Surrogate-model predictions

* bulk 2H-WS2, O on S's site next to Y on W's site: ML-HSE06 association energy for O_S(0) + Y_W(0) → O_S–Y_W(0) 0.94 eV
* InGaZnO4 in P2/m, As in place of one Zn atom paired with substitutional Ca on the Ga sublattice, an ordered alloy: ML-HSE06 binding energy of the complex formed via As_Zn(+2) + Ca_Ga(-1) → As_Zn–Ca_Ga(+1) 0.87 eV
* polar orthorhombic HfO2, O monovacancy and a single N interstitial on neighbouring sites: ML-HSE06 binding energy associated with v_O(+2) + N_i(+2) → v_O–N_i(+4) 0.08 eV
* silicon, Co interstitial directly beside Sb on the Si sublattice: ML-estimated HSE06 complex binding energy, Sb_Si(+1) + Co_i(+1) → Sb_Si–Co_i(+2) -0.46 eV
* diamond (carbon), defect pair of a substitutional barium impurity and interstitial vanadium: ML-estimated HSE06 hybrid DFT binding energy for neutral defects (positive = bound) 5.99 eV
* α-quartz SiO2, 1NN complex of Fe substituting for Si with Sn at a site normally held by Si: ML-HSE06 pair binding energy (Fe_Si(+1) + Sn_Si(0) → Fe_Si–Sn_Si(+1)) 0.17 eV
* 3C-SiC, nearest-neighbor pair of interstitial H and Cu on the C site: surrogate HSE06 association energy for Cu_C(-2) + H_i(+1) → Cu_C–H_i(-1) 2.44 eV
* monoclinic Ga2O3, nearest-neighbor pair of Ta replacing a Ga atom and Mg in place of one Ga atom: ML-estimated HSE06 binding energy (positive if they attract) (Mg_Ga(0) + Ta_Ga(+2) → Mg_Ga–Ta_Ga(+2)) 0.34 eV
* HfZrO4 in Pc, one Fe atom in place of a host Hf atom adjacent to substitutional In on the Hf site, an ordered alloy: ML-estimated HSE06 binding energy (positive if they attract) (Fermi level at the host's own trapped hole's level) 0.2 eV
* α-GaN, Cd_Ga-Se_N complex: estimated HSE06 binding energy (positive if they attract) (Fermi level at the valence band's top) 0.23 eV
* ZrSiO4 in I41/amd, As on Zr's site next to Sn on Zr's site: ML-estimated HSE06 binding energy of the pair in charge state -3 -0.15 eV
* germanium, first-neighbour pair formed by the B_Ge substitutional defect and a single Sb atom replacing Ge: estimated HSE06 binding energy (positive if they attract) (B_Ge(-1) + Sb_Ge(+1) → B_Ge–Sb_Ge(0)) 0.34 eV
* rutile TiO2, S in place of one O atom next to Sc replacing a Ti atom: surrogate HSE06 reaction energy gain for S_O(+4) + Sc_Ti(-1) → S_O–Sc_Ti(+3) 0.37 eV
* B1 MgO, interstitial Fe next to interstitial O: surrogate HSE06 fixed-charge binding energy (q = +1) 0.42 eV
* zinc-blende GaP, Zn occupying one Ga site and a single Sr atom replacing Ga on neighbouring sites: estimated HSE06 binding energy for all-neutral constituents 0.59 eV
* CuAu-type InGaAs2, Hf_Ga-Ta_In pair, an ordered alloy: estimated HSE06 binding energy (positive if they attract) (Hf_Ga(+1) + Ta_In(+1) → Hf_Ga–Ta_In(+2)) -0.17 eV
* monoclinic ZrO2, Nb on Zr's site next to Zn on Zr's site: ML-HSE06 binding energy (positive if they attract) (Nb_Zr(+1) + Zn_Zr(-1) → Nb_Zr–Zn_Zr(0)) 0.44 eV
* hexagonal La2O3, Ga_La substitution next to substitutional N on the O sublattice: surrogate HSE06 binding energy of the complex formed via Ga_La(0) + N_O(+2) → Ga_La–N_O(+2) 1.05 eV
* bulk 2H-MoS2, nearest-neighbor pair of a Zr_Mo substitution and La at a Mo site: estimated HSE06 binding energy of the pair in charge state -3 -0.76 eV
* SiGe, ordered as zinc blende (the real alloy is random), nearest-neighbor pair of phosphorus in place of one germanium atom and calcium substituting for germanium: ML-estimated HSE06 binding energy (positive if they attract) (Ca_Ge(0) + P_Ge(+1) → Ca_Ge–P_Ge(+1)) 0.54 eV
* bulk hexagonal BN, vacancy left by a missing B atom adjacent to one Na atom in an interstitial position: surrogate HSE06 binding energy (positive if they attract) (Fermi level at mid-gap) 3.9 eV
* tetragonal SrTiO3, Ge_Sr-Y_Ti pair: estimated HSE06 energy gain upon Ge_Sr(0) + Y_Ti(-1) → Ge_Sr–Y_Ti(-1) 0.15 eV
* bixbyite In2O3, S at a site normally held by O next to C at a site normally held by In: ML-estimated HSE06 pair binding energy at total charge +1 1.6 eV
* alpha-Al2O3, Sn on Al's site next to interstitial Li: surrogate HSE06 binding energy of the neutral pair 3.23 eV